| Formula | Space group | System | Method | Remark | Result |
|---|---|---|---|---|---|
| ZnW2O7 | P21/c, No. 14 | interstitial radium atom | an ML model of the study of a defect (r2SCAN, against HSE06's band edges) | further charges may be stable | defect's formation energy in mid-gap, under the growth that favours it 2.04 eV |
| Bi3InS6 | R3m, No. 160 | sulfur self-interstitial, in the growth that favours it most | ML-r2SCAN+rVV10 with HSE06 band edges | further charges may be stable | formation energy with Fermi level in mid gap 0.94 eV |
| C13H11CdNO7 | P-1, No. 2 | substitutional boron impurity at the carbon site, in the growth that favours it most | ML-r2SCAN with HSE06 band edges | further charges may be stable | formation energy with Fermi level in mid gap 2.30 eV |
| La3Cu3Sb4 | I-43d, No. 220 | interstitial hydrogen atom | an ML model of the study of a defect (r2SCAN, against HSE06's band edges) | further charges may be stable | defect's formation energy in mid-gap, under the growth that favours it 1.36 eV |
| ZnAlPSe | R3m | Al vacancy, in the growth that favours it most | ML-r2SCAN with HSE06 band edges | further charges may be stable | formation energy with Fermi level in mid gap 3.35 eV |
| CuBSeS | Cc, No. 9 | vacancy on the selenium sublattice, in the growth that favours it most | ML-r2SCAN with HSE06 band edges | further charges may be stable | formation energy with Fermi level in mid gap 2.41 eV |
| NiZrWN4 | P-1, No. 2 | interstitial hydrogen atom, in the growth that favours it most | ML-r2SCAN with HSE06 band edges | further charges may be stable | formation energy with Fermi level in mid gap 0.49 eV |
| Ge3Si13 | P1 | Al on Ge's site, in the growth that favours it most | ML-r2SCAN with HSE06 band edges | further charges may be stable | formation energy with Fermi level in mid gap 0.53 eV |
| Cu2CdGeTe3S | Cm | Co on Cu's site, in the growth that favours it most | ML-r2SCAN+rVV10 with HSE06 band edges | further charges may be stable | formation energy with Fermi level in mid gap 0.82 eV |
| In2GeSe | I-42d, No. 122 | substitutional chlorine impurity at the selenium site, in the growth that favours it most | ML-r2SCAN+rVV10 with HSE06 band edges | further charges may be stable | formation energy with Fermi level in mid gap 0.19 eV |
| RbSrAs | P4/nmm | interstitial As, in the growth that favours it most | ML-r2SCAN+rVV10 with HSE06 band edges | further charges may be stable | formation energy with Fermi level in mid gap 1.51 eV |
| MgCd4S5 | R3m | Ho on Cd's site, in the growth that favours it most | ML-r2SCAN+rVV10 with HSE06 band edges | further charges may be stable | formation energy with Fermi level in mid gap 0.36 eV |
| Mg2TaN3 | Cmc21, No. 36 | interstitial selenium atom | an ML model of the study of a defect (r2SCAN, against HSE06's band edges) | further charges may be stable | defect's formation energy in mid-gap, under the growth that favours it 5.05 eV |
| CaSiO3 | P-1, No. 2 | substitutional lanthanum impurity at the calcium site, in the growth that favours it most | ML-r2SCAN with HSE06 band edges | further charges may be stable | formation energy with Fermi level in mid gap -0.70 eV |
| MgHg3Te4 | P-43m, No. 215 | substitutional lithium impurity at the mercury site, in the growth that favours it most | ML-r2SCAN with HSE06 band edges | further charges may be stable | formation energy with Fermi level in mid gap 0.34 eV |
| MgZrO3 | R3c | interstitial H | an ML model of the study of a defect (r2SCAN, against HSE06's band edges) | further charges may be stable | defect's formation energy in mid-gap, under the growth that favours it 0.95 eV |